## orthorhombic Cu$_{2}$NbRh$_{3}$ (Cmmm, No. 65)
ML-DFT (r2SCAN) results
largest site-resolved magnetic moment: 0.255 μ_B

## Sr2N3AgNi4 (P-4m2)
ML-DFT (r2SCAN) results
density of states at the Fermi energy: 0.466 per eV per atom

## SrAg2GaSi (I4mm)
ML-DFT (r2SCAN) results
volumetric mass density: 6.32 g/cm3

## Mg3AuBi (P21/m)
ML-DFT (r2SCAN) results
universal anisotropy index (5G_V/G$_{R}$ + K$_{V}$/K$_{R}$ − 6): 1.80

## triclinic ordered AgAl$_{0.5}$In$_{0.5}$Se$_{2}$ (P1, No. 1)
ML-r2SCAN+rVV10 results
electron DOS mass m$_{de}$: 0.136 m_e

## tetragonal Co$_{2}$B (110) covered by body-centered cubic K (110)
ML-r2SCAN+rVV10 results
shortest nearest-neighbor distance across the interface: 3.03 Å

## Na2ZnAlF7 (Imma)
ML-DFT (r2SCAN) results
highest polar LO phonon frequency: 708 1/cm

## rhombohedral Ag$_{4}$CuIn$_{2}$Y (R$\bar{3}$m, No. 166)
ML-DFT (r2SCAN) results
R(633 nm): 68.0 %

## La8Rh2Au (C2/m)
ML-DFT (r2SCAN) results
absorptive part of the interband relative permittivity at 0.75 eV: 61

## hexagonal I$_{2}$Pu (P6$_{3}$mc, No. 186)
ML-r2SCAN+rVV10 results
binding energy per atom relative to free atoms (SOC included): 3.32 eV per atom

## K2LiThInTe6Pb2 (Cmcm)
ML-r2SCAN + spin-orbit coupling results
r²SCAN bandgap including SOC: 0.60 eV

## rhombohedral KErTe$_{2}$ (0001) with a chalcopyrite MgGeAs$_{2}$ (110) overlayer
ML-r2SCAN+rVV10 with HSE06 band edges results
remark: 4f levels left out
barrier height for electrons going from KErTe$_{2}$ to MgGeAs$_{2}$: -1.66 eV

## ZnSiAsP (Cc)
ML-DFT (r2SCAN) results
effective e$_{33}$ along the optimum direction: 0.15 C m⁻²

## triclinic Al$_{4}$MnMo$_{3}$N$_{12}$ (P1, No. 1)
ML-r2SCAN+U results
elastic modulus c$_{33}$: 217 GPa

## cubic ordered Hg$_{0.25}$Zn$_{0.75}$S (P$\bar{4}$3m, No. 215), v$_{S}$, in the growth that favours it most
ML-r2SCAN+rVV10 with HSE06 band edges results
remark: further charges may be stable
E$_{form}$ at the VBM (q = +1): 1.26 eV

## NdPtAl (P-62m)
ML-DFT (r2SCAN) results
ratio of bulk modulus to shear modulus: 2.84

## orthorhombic AsCdGeP (I2$_{1}$2$_{1}$2$_{1}$, No. 24), at 300 K
ML-DFT (r2SCAN) results
wave-like tunneling share of κ$_{L}$ in percent: 0.9

## tetragonal La$_{3}$Mg$_{2}$Ni (P4/mmm, No. 123)
ML-DFT (r2SCAN) results
absorptive part of the interband relative permittivity at 1.25 eV: 26.1

## monoclinic Ag$_{2}$Ga$_{3}$Pd$_{2}$ (C2/m, No. 12)
ML-DFT (r2SCAN) results
elastic modulus c$_{11}$: 156 GPa

## tetragonal AgHf$_{4}$Rh$_{3}$ (P4/mmm, No. 123)
ML-DFT (r2SCAN) results
optical dielectric constant (imaginary part, 633 nm): 8.9

## orthorhombic Bi$_{3}$Br$_{4}$LaO$_{4}$ (Amm2, No. 38)
ML-r2SCAN+rVV10 results
total magnetic moment per atom: 0.000 μB per atom

## monoclinic B$_{2}$Ca$_{7}$ (P2/m, No. 10)
ML-DFT (r2SCAN) results
bandwidth of hyperbolic dispersion: 0.000 eV

## hexagonal Ba$_{2}$BiNiO$_{6}$ (P6$_{3}$/m, No. 176)
ML-DFT (r2SCAN) results
dimensionless Fröhlich hole–phonon coupling constant: 2.82

## hexagonal CaCs$_{2}$I$_{6}$Sn (P6$_{3}$mc, No. 186)
ML-r2SCAN+rVV10 shifted to the HSE06 gap results
real part of the complex refractive index at 589 nm: 2.18